Machine-learning estimates, not calculations

| crystal | method | remark | work of separation [J/m²] |
|---|---|---|---|
| LiGa(111) on top of ε-GaSe(0001) | ML-r²SCAN+rVV10 | this method failed a lab check: work of separation | 0.38 |
| Cu3Sn(100) on top of Ti3B4(001) | ML-r²SCAN+rVV10 | - | 2.78 |
| Cmcm ZrSi2(010) on Fm-3m LiI(100) | ML-r²SCAN+rVV10 | this method failed a lab check: work of separation | 0.72 |
| Pm-3m HfRu(110) on Fddd BaAu2P4(001) | ML-r²SCAN+rVV10 | this method failed a lab check: work of separation | 3.18 |
| bcc W(100) on top of Ca4Bi2O(001) | ML-r²SCAN+rVV10 | this method failed a lab check: work of separation | 1.59 |
| YH2(110) on top of TiTe2(0001) | ML-r²SCAN+rVV10 | - | 1.32 |
| Ti2O3(11-20) on top of Nb4N5(100) | ML-r²SCAN+rVV10 | - | 1.75 |
| Bi(0001) on top of HfMo2(100) | ML-r²SCAN+rVV10 | - | 2.3 |
| ZrW2(111) on top of AgInTe2(001) | ML-r²SCAN+rVV10 | this method failed a lab check: work of separation | 3.33 |
| CuTe(001) on top of Bi12GeO20(110) | ML-r²SCAN+rVV10 | this method failed a lab check: work of separation | 0.23 |
| NbP(103) on top of Mo2GaC(0001) | ML-r²SCAN+rVV10 | - | 4.42 |
| P-31m Ta2N(11-2-1) on Pmmn RuB2(001) | ML-r²SCAN+rVV10 | - | 4.71 |
| Pd2B(110) on top of Cu(110) | ML-r²SCAN+rVV10 | - | 3.16 |
| CuPd(110)/C(111) (diamond structure) | ML-r²SCAN+rVV10 | this method failed its lab check | 1.83 |
| ScB2(11-20) on top of GaGeTe(0001) | ML-r²SCAN+rVV10 | this method failed a lab check: work of separation | 0.74 |
| ThN(111) on top of GaSe(0001) [P63/mmc] | ML-r²SCAN+rVV10 | this method failed a lab check: work of separation | 1.96 |
| SrMg(110) on top of Pt(111) | ML-r²SCAN+rVV10 | - | 3.52 |
| Os(0001)/Ta-terminated TaN(0001) (tungsten carbide structure) | ML-r²SCAN+rVV10 | this method has passed no lab check, and failed one on pairs that react | 6.7 |
| YbIn(110) on top of MgH2(101) | ML-r²SCAN+rVV10 | this method failed a lab check: work of separation | 1.04 |
| CdSiAs2(101) on top of InAs(110) | ML-r²SCAN+rVV10 | - | 0.69 |
| Fm-3m CaTe(100) on P213 RuSi(100) | ML-r²SCAN+rVV10 | - | 1.49 |
| CuS2(100) on top of Co2FeAl(110) | ML-r²SCAN+rVV10 | - | 2.25 |
| TiW(100) [bcc (100)] on top of Tm(0001) | ML-r²SCAN+rVV10 | - | 3.19 |
| Ni(111) on top of NiSi(011) | ML-r²SCAN+rVV10 | - | 3.67 |